a-HfO2 covered by TiSi3; ML-r2SCAN (remark: a learned potential made the glass; this method failed a lab check); effective work function of the metal on the dielectric: 3.8 eV
CsNa2BaBiTi3Si4O18 in P1; ML-HSE06, on the structure from r²SCAN+U; electronic part of the relative permittivity (ε_el): 3.3